Estimates for ideal, clean interfaces

1. FeSn(0001) (P6/mmm)/PbTe(111) (Fm-3m) interface: estimated r²SCAN+rVV10 (remark: this method failed a lab check: work of separation) work of separation 0.7 J/m²